Surrogate-model predictions for real and hypothetical materials:

ML-DFT-HSE06 run on amorphous Al0.5Y0.23Si0.19Ta0.08O1.68 (remark: a learned potential made the glass) finished: estimated energy gap including band tails = 5.38 eV
ML-DFT-HSE06 run on orthorhombic ZnBe2SeS2 (space group Cmc21), chlorine atom occupying a sulfur lattice site (remark: further charges may be stable) finished: donor level (+/0) above Ev = 3.69 eV
ML-r2SCAN+U run on trigonal TbFeTeO6 (space group P-31c) (remark: without LO-TO splitting) finished: highest Γ-point phonon frequency = 737 cm^-1
ML-DFT-r2SCAN run on triclinic C15H21NO2 (space group P-1) finished: directionally averaged lattice thermal conductivity κl at room temperature for a monoisotopic composition (Peierls–Boltzmann equation, r2SCAN) = 1.51 W m-1 K-1
ML-DFT-r2SCAN run on orthorhombic Pd5In2P (space group Pbam) finished: rigidity modulus = 33.1 GPa
ML-HSE06 + spin-orbit coupling run on interface of GaAsP (18.75% P) with In0.875Ga0.125As0.375P0.625, strained to In0.375Al0.625As (001) (remark: this method failed a lab check) finished: barrier height for holes going from GaAs0.8125P0.1875 to In0.875Ga0.125As0.375P0.625 = 0.27 eV
ML-r2SCAN+U run on Bi2CoTiO6 (space group P21/c) finished: hole eff. mass = 2.45 m₀
ML-HSE06 + spin-orbit coupling run on interface of AlAsSb (18.75% Sb) with GaP, strained to In0.375Ga0.625As (110) (remark: this method failed a lab check) finished: barrier height for holes going from AlAs0.8125Sb0.1875 to GaP = -0.07 eV
ML-r2SCAN+rVV10 run on amorphous Sb47S25Hf15Se13 (remark: a learned potential made the glass) finished: Young's modulus of elasticity = 33.9 GPa
ML-HSE06 + spin-orbit coupling run on interface of In0.25Ga0.75P0.9375Sb0.0625 with In0.3125Al0.5625Ga0.125P, strained to AlP (001) (remark: this method failed a lab check) finished: barrier height for electrons going from In0.25Ga0.75P0.9375Sb0.0625 to In0.3125Al0.5625Ga0.125P = -0.28 eV
ML-r2SCAN+rVV10 with HSE06 band edges run on monolayer GeS contacted by Pt3Sn(111) (remark: this method failed a lab check) finished: n-SBH = 1.18 eV
ML-DFT-HSE06 run on orthorhombic Cd3Ti2S7 (space group Pnma) finished: estimated bandgap energy = 1.38 eV